Learned estimates of DFT results for materials that may not exist (not simulated directly)

## Cu2 Ir5 Pd1 Sb6 Ti12 [P1, no. 1]
ML-DFT (r2SCAN) results
ωp,max: 1.78 eV

## Al3 Ir1 Rh2 Ti3 [P6̄2m, no. 189]
ML-DFT (r2SCAN) results
ωp,max: 2.02 eV